Machine-learning estimates, not calculations

At the ML-r2SCAN+rVV10 level, orthorhombic NiGe(011)/cubic Ca(100) shows a work of interfacial separation of 2.27 J m⁻².
According to ML-r2SCAN+rVV10, antiperovskite Na3OCl(100)/orthorhombic Pb3O4(100) has a work of interfacial separation of 0.89 J m⁻².
At the ML-r2SCAN+rVV10 level, Cmc21 Mg2PN3(100) on R-3 ScCl3(0001) shows a work of interfacial separation of 0.27 J m⁻².
According to ML-r2SCAN+rVV10, hexagonal Zr5Si3(0001)/hexagonal ScTe(10-10) has a work of interfacial separation of 1.44 J m⁻².
According to ML-r2SCAN+rVV10, cubic PtSn2(111)/fcc Pt(110) has a work of interfacial separation of 3.32 J m⁻².
At the ML-r2SCAN+rVV10 level, monoclinic CoGe(001)/hexagonal Ta2AlC(0001) shows a work of interfacial separation of 4.56 J m⁻².
At the ML-r2SCAN+rVV10 level, Pm-3m CoAl(100) on Pm-3m HoHg(110) shows a work of interfacial separation of 3.63 J m⁻².
According to ML-r2SCAN+rVV10, orthorhombic YGe3(010)/tetragonal LaCuOSe(101) (remark: this method failed a lab check: work of separation) has a work of interfacial separation of 1.64 J m⁻².
According to ML-r2SCAN+rVV10, fcc Pb(100)/rhombohedral CdCN2(01-12) (remark: this method failed a lab check: work of separation) has a work of interfacial separation of 0.46 J m⁻².
According to ML-r2SCAN+rVV10, tetragonal Mn2Au(001)/α-MoGe2(101) has a work of interfacial separation of 3.23 J m⁻².
At the ML-r2SCAN+rVV10 level, Ruddlesden-Popper Ca3Ti2O7(100)/orthorhombic BaZnOS(010) shows a work of interfacial separation of 0.4 J m⁻².
According to ML-r2SCAN+rVV10, 4H-CdBr2(0001) [4H polytype]/orthorhombic AlO2H(100) has a work of interfacial separation of 0.2 J m⁻².
According to ML-r2SCAN+rVV10, orthorhombic TaNi3(001)/rhombohedral Y6WO12(10-11) (remark: this method failed a lab check: work of separation) has a work of interfacial separation of 2.13 J m⁻².
At the ML-r2SCAN+rVV10 level, I41/a BaWO4(101) on P63/mmc Al5C3N(0001) shows a work of interfacial separation of 0.61 J m⁻².
According to ML-r2SCAN+rVV10, α2-Ti3Al(10-10)/tetragonal Pt3Ge(211) has a work of interfacial separation of 5.34 J m⁻².
At the ML-r2SCAN+rVV10 level, hexagonal YB2(11-20)/orthorhombic Bi2S3(100) (remark: this method failed a lab check: work of separation) shows a work of interfacial separation of 2.26 J m⁻².
At the ML-r2SCAN+rVV10 level, cementite-type Cr3C(001)/tetragonal CuAu(110) shows a work of interfacial separation of 3.9 J m⁻².
According to ML-r2SCAN+rVV10, half-Heusler NbFeSb(100)/cubic LiCl(100) has a work of interfacial separation of 0.63 J m⁻².
According to ML-r2SCAN+rVV10, P-4m2 InGaP2(112) [zincblende (110)] on Fd-3m ZnAl2O4(110) has a work of interfacial separation of 1.23 J m⁻².
According to ML-r2SCAN+rVV10, perovskite KMgH3(110)/tetragonal ZnF2(100) has a work of interfacial separation of 1.75 J m⁻².
At the ML-r2SCAN+rVV10 level, α-BiNbO4(010)/pyroxene-type BiGaO3(001) shows a work of interfacial separation of 0.66 J m⁻².
According to ML-r2SCAN+rVV10, orthorhombic Ag2SO4(001)/layered LiNbO2(0001) has a work of interfacial separation of 1.08 J m⁻².
According to ML-r2SCAN+rVV10, orthorhombic CuTe(001)/α-W(110) has a work of interfacial separation of 1.76 J m⁻².
At the ML-r2SCAN+rVV10 level, P213 CoSi(100) on Pca21 CoAsS(100) (remark: this method failed a lab check: work of separation) shows a work of interfacial separation of 1.73 J m⁻².